Estimates, from a fitted model

Columns: ML-estimated ε_0; ML-estimated highest phonon frequency [cm⁻¹]; ML-estimated atomic volume [Å³]
CuZr₄Cl₂O₈: 14.0 770 13.35
Ta₂CuO₆: 28.4 900 11.36
Rb₃Fe₂As₃P₆O₂₇: 7.7 1200 13.89
Ba₃LaSb₃O₁₂: 16.6 760 15.12
BeAs₂H₄S₄: 6.6 2100 17.28
EuLaGaS₄ (No. 139): 14.2 370 24.0
Al₀.₄₃Fe₀.₅₇O₂H: 14.4 1900 8.32
Li₃ScO₃: 13.2 650 9.76
NaAgWO₄ (No. 227): 8.0 890 14.10
GeTePbS₆: 26.2 420 24.7
Tl₃Co₂Cl₇: 10.5 290 26.2
Ca₃Lu₂Ta₄ZnO₁₇: 24.4 880 12.37
KSrSb: 12.4 150 38.0
Fe₀.₉Mn₀.₁Sc₂S₄: 13.3 380 20.9
YTiNbO₆: 25.2 850 11.96
YTaPtO₆: 16.7 780 12.23
NdB₀.₀₅Bi₀.₉₅S₂O: 67 510 21.7
Sr4V2Re6Pb3O24: 35.3 860 13.27
K₄CuW₃O₁₂: 12.9 970 14.37
SnS₀.₀₃O₁.₉₇: 12.7 790 11.93
LuGaO₃: 12.1 710 11.96
BaSiRu₃O₉ (No. 188): 13.6 870 12.67
BeAlGeO₄(OH): 7.1 1800 9.14
Zr2Zn3Sn5F30: 7.2 640 14.80